Surrogate-model predictions for possibly hypothetical materials (not first-principles results):

- film of Cu3Au (111) on ThO2 (110): ML-r2SCAN+rVV10 with HSE06 band edges n-type Schottky barrier height 3.48 eV
- film of RuAl (110) on LiYF4 (112): ML-r2SCAN+rVV10 with HSE06 band edges n-type Schottky barrier height 4.00 eV